{"formula": "Mo2As3N", "sg": "#8", "xc": "ML-HSE06", "predicted E_gap [eV]": 0.00}
{"formula": "As3FeZn4", "sg": "#198", "xc": "ML-HSE06", "predicted E_gap [eV]": 0.40}
{"formula": "SnBi4S7", "sg": "#164", "xc": "ML-G0W0 with spin-orbit coupling", "predicted E_gap [eV]": 0.70}
{"formula": "C16H13ClN2O4S", "sg": "P-1", "xc": "ML-HSE06", "predicted E_gap [eV]": 3.31}
{"formula": "C18Li34N4Si10Ce", "sg": "#2", "xc": "ML-HSE06", "predicted E_gap [eV]": 0.23}
{"formula": "CsLiEu2Te4", "sg": "Cmcm", "xc": "ML-HSE06", "predicted E_gap [eV]": 0.00}
{"formula": "Sn2KCsSb2", "sg": "#156", "xc": "ML-HSE06", "predicted E_gap [eV]": 0.65}
{"formula": "Hf2MgAlTlTe20", "sg": "Cmm2", "xc": "ML-HSE06", "predicted E_gap [eV]": 0.68}